Estimates, from a fitted model

At 300 K, SiBi6Sb2O16 has an ML-estimated bulk modulus of 90 gigapascals.

At 300 K, BaCu3Sn4O12 (barium copper tin oxide) (Im-3, cubic) has an ML-estimated bulk modulus of 200 gigapascals.

At 300 K, Er0.92Ca4.08Ge4 has an ML-estimated bulk modulus of 49 gigapascals.

At 300 K, Ag2Ge3S6 has an ML-estimated bulk modulus of 24 gigapascals.